These calculated values have been blurred a little, so none is exact.

Density functional theory with approximate r2SCAN with HSE06 band edges puts the hole barrier for the VFe–AlGaN2(0001) interface (remark: this method failed its lab check) at 3.2 eV.
If you need the hole barrier for monolayer ZrSe2 supported on Bi(01-12) (remark: this method failed a lab check: a barrier's change between two contacts, against spectra), approximate r2SCAN+rVV10 with HSE06 band edges gives about 0.79 eV.
According to approximate r2SCAN with hybrid band edges, the hole barrier for an a-Hf0.7Mg0.3O1.7/monolayer WSe2 stack (remark: a learned potential made the glass; this method failed its lab check) equals 2.56 eV.
For reference, the approximate r2SCAN with HSE06 band edges hole barrier for the α-FeSi2–AlSb(001) interface (remark: this method failed a lab check: a barrier's change between two contacts on one III–V crystal; this method failed a lab check: a barrier's change between two nitrides or other such compounds on Si or Ge) is 0.5 eV.
Entry for the Yb3Si5–InP(110) interface (remark: this method failed a lab check: a barrier's change between two contacts on one III–V crystal; this method failed a lab check: a barrier's change between two nitrides or other such compounds on Si or Ge): approximate r2SCAN with HSE06 band edges hole barrier = 1.2 eV.
When Pm-3m Ba3SnO(111) on P63/mmc MoTe2(0001) (remark: this method failed a lab check: a barrier's change between two metals on one substrate) is treated with approximate r2SCAN+rVV10 with HSE06 band edges, the hole barrier is about 0.50 eV.
Approximate r2SCAN+rVV10 with HSE06 band edges puts the hole barrier for a Ti9Se2(100) [Pbam] contact to KDyS2(0001) [R-3m] (remark: this method failed a lab check: a barrier's change between two metals on one substrate; 4f levels left out) at 3.12 eV.
The hole barrier for the LaSi2–InP(110) interface (remark: this method failed a lab check: a barrier's change between two contacts on one III–V crystal; this method failed a lab check: a barrier's change between two nitrides or other such compounds on Si or Ge), according to approximate r2SCAN with HSE06 band edges, is about 1.50 eV.
Going by approximate r2SCAN+rVV10 with HSE06 band edges, the hole barrier for an YB12(111) [Fm-3m] contact to CrCl3(0001) [R-3] (remark: this method failed a lab check: a barrier's change between two metals on one substrate) should be about 2.05 eV.
